ML estimates for possibly hypothetical materials (not calculations)

Compound	Symmetry	Theory	E<sub>SS</sub> − E<sub>V</sub> (filled surface states) [eV]
Sc<sub>2</sub>Ba<sub>2</sub>O<sub>5</sub> (111) surface	C2/c	ML-r²SCAN	0.201
InNaGe<sub>2</sub>S<sub>6</sub> (110) surface	C2/c	ML-r²SCAN	0.348